ML-r2SCAN meta-GGA gives Sc2AlCo6P6 (Immm) a 33 component of the elastic stiffness tensor in Voigt notation of 321 GPa.
ML-r2SCAN meta-GGA predicts that Ta3GeC2 (P63/mmc) has a 33 component of the elastic stiffness tensor in Voigt notation of 368 GPa.
ML-r2SCAN meta-GGA gives barium tetrafluorostannate (BaSnF4) (R-3m) a 33 component of the elastic stiffness tensor in Voigt notation of 86 GPa.
ML-r2SCAN meta-GGA predicts that Cu2Ni9Zn (P4/mmm) has a 33 component of the elastic stiffness tensor in Voigt notation of 265 GPa.
ML-r2SCAN meta-GGA predicts that Au6BaCr6 (Amm2) has a 33 component of the elastic stiffness tensor in Voigt notation of 138 GPa.
ML-r²SCAN+rVV10 gives Ga12Mg7Sb14Sr6 (R3m) a 33 component of the elastic stiffness tensor in Voigt notation of 83 GPa.
ML-r2SCAN meta-GGA predicts that HgLa2 (I4/mcm) has a 33 component of the elastic stiffness tensor in Voigt notation of 59 GPa.
ML-r²SCAN+rVV10 gives AsNSb2Sr6 (P2_1/c) a 33 component of the elastic stiffness tensor in Voigt notation of 66 GPa.
ML-r2SCAN meta-GGA gives In2NiV (P4/mmm) a 33 component of the elastic stiffness tensor in Voigt notation of 138 GPa.
ML-r2SCAN meta-GGA predicts that Mg3S10Ta2Zn4 (Fdd2) has a 33 component of the elastic stiffness tensor in Voigt notation of 106 GPa.
ML-r2SCAN meta-GGA gives AgPd6Ta (P4/mmm) a 33 component of the elastic stiffness tensor in Voigt notation of 232 GPa.
ML-r2SCAN meta-GGA predicts that LaMgMn10N4P4 (I4/m) has a 33 component of the elastic stiffness tensor in Voigt notation of 199 GPa.
ML-r2SCAN meta-GGA gives Ag2Ti3 (I4/mmm) a 33 component of the elastic stiffness tensor in Voigt notation of 137 GPa.
ML-r2SCAN meta-GGA gives BaCa2Cu2Si2 (R-3m) a 33 component of the elastic stiffness tensor in Voigt notation of 48 GPa.
ML-r2SCAN meta-GGA gives B8La6Na4O30Zn3 (P2_1/c) a 33 component of the elastic stiffness tensor in Voigt notation of 148 GPa.
ML-r2SCAN meta-GGA predicts that Dy3Fe2Ge3 (Cmcm) has a 33 component of the elastic stiffness tensor in Voigt notation of 174 GPa.